compound	symmetry	system	functional	result
Ba4MgO12Re2	R-3m, no. 166	-	ML-DFT (r2SCAN)	mh* along c 6.5 m₀
Ag4F22Zr3	C2/c, no. 15	temperature: 300 K	ML-DFT (r2SCAN)	phonon thermal diffusivity Dph 0.46 mm²/s